Machine-learning estimates, not calculations

With surrogate HSE06 hybrid DFT, we obtain for Ga on Mg's site next to interstitial Li in MgO (Fm-3m) a pair binding energy (($\mathrm{Ga_{Mg}}$–$\mathrm{Li_{i}}$)$^{+2}$ formed from $\mathrm{Ga_{Mg}}^{+1}$ + $\mathrm{Li_{i}}^{+1}$, isolated defects minus complex) of -0.35 eV.
With surrogate HSE06 hybrid DFT, we obtain for a Nb dopant on a Ga site paired with a Sc dopant on a Ga site in gallium nitride a pair binding energy (($\mathrm{Nb_{Ga}}$–$\mathrm{Sc_{Ga}}$)$^{+1}$ formed from $\mathrm{Nb_{Ga}}^{+1}$ + $\mathrm{Sc_{Ga}}^{0}$, isolated defects minus complex) of 0.24 eV.
With surrogate HSE06 hybrid DFT, we obtain for a Nb dopant on a Ga site paired with interstitial Li in IGZO (P2/m) (compositionally ordered alloy) a pair binding energy (($\mathrm{Nb_{Ga}}$–$\mathrm{Li_{i}}$)$^{+3}$ formed from $\mathrm{Nb_{Ga}}^{+2}$ + $\mathrm{Li_{i}}^{+1}$, isolated defects minus complex) of -0.56 eV.
Calculations on a substitutional Ge atom paired with interstitial vanadium in silicon with estimated HSE06 hybrid DFT yield a pair binding energy (($\mathrm{Ge_{Si}}$–$\mathrm{vanadium_{i}}$)$^{+1}$ formed from $\mathrm{Ge_{Si}}^{0}$ + $\mathrm{vanadium_{i}}^{+1}$, isolated defects minus complex) of 0.06 eV.
Calculations on Ga on Ge's site next to interstitial Co in zinc-blende SiGe (F-43m) (an ordered alloy) with ML-HSE06 hybrid DFT yield a pair binding energy (neutral pair from neutral constituents, isolated defects minus complex) of 1.53 eV.
With ML-HSE06 hybrid DFT, we obtain for interstitial K paired with interstitial Na in gallium arsenide a pair binding energy (neutral pair from neutral constituents, isolated defects minus complex) of -0.07 eV.
Calculations on a F dopant on a C site paired with a S dopant on a C site in 4H-silicon carbide (P6$_3$mc) with ML-HSE06 hybrid DFT yield a pair binding energy (neutral pair from neutral constituents, isolated defects minus complex) of 1.71 eV.
Calculations on a Mg dopant on a Ce site paired with a missing O atom in ceria (CeO$_2$) (Fm$\bar{3}$m) with estimated HSE06 hybrid DFT yield a pair binding energy (($\mathrm{Mg_{Ce}}$–$\mathrm{v_{O}}$)$^{+2}$ formed from $\mathrm{Mg_{Ce}}^{0}$ + $\mathrm{v_{O}}^{+2}$, isolated defects minus complex) of 0.9 eV.
With surrogate HSE06 hybrid DFT, we obtain for a Mn dopant on a Si site paired with interstitial H in disilicon dinitride oxide (Cmc2$_1$) a pair binding energy (Fermi energy at mid-gap, isolated defects minus complex) of 2.01 eV.
With ML-estimated HSE06 hybrid DFT, we obtain for a K dopant on a Zr site paired with a P dopant on an O site in baddeleyite (zirconia) a pair binding energy (Fermi energy at mid-gap, isolated defects minus complex) of 2.84 eV.
With ML-estimated HSE06 hybrid DFT, we obtain for an Al dopant on a Hf site paired with a Si dopant on an O site in ferroelectric orthorhombic hafnium oxide a pair binding energy (neutral pair from neutral constituents, isolated defects minus complex) of 3.59 eV.
Calculations on a Hf dopant on an In site paired with a Mo dopant on an In site in indium phosphide with ML-estimated HSE06 hybrid DFT yield a pair binding energy (Fermi energy at mid-gap, isolated defects minus complex) of -0.15 eV.